formula  functional  unrelaxed work of separation [J/m²]
monolayer WSSe (Se side down) on Mo(100)  ML-r²SCAN+rVV10  1.5
SnS₂ monolayer/NbSe₂ interface  ML-r²SCAN+rVV10  0.2
monolayer PdSe2 on Ru(10-11)  ML-r²SCAN+rVV10  4.4
Bi₂Te₃ monolayer/Zn(0001) interface  ML-r²SCAN+rVV10  0.5
ZrS₂ monolayer/CoSi₂(110) interface  ML-r²SCAN+rVV10  0.8
PdSe₂ monolayer/Fe(110) interface  ML-r²SCAN+rVV10  3.8
PtSe₂ monolayer/TiN(110) interface  ML-r²SCAN+rVV10  1.7
monolayer SnS2 on 1T-TaSe2  ML-r²SCAN+rVV10  0.2
InSe monolayer/Zn(0001) interface  ML-r²SCAN+rVV10  0.3
monolayer Sb2Te3 on PdTe2  ML-r²SCAN+rVV10  0.3
PtSe₂ monolayer/NbS₂ interface  ML-r²SCAN+rVV10  0.3
antimonene monolayer/Ga(010) interface  ML-r²SCAN+rVV10  1.0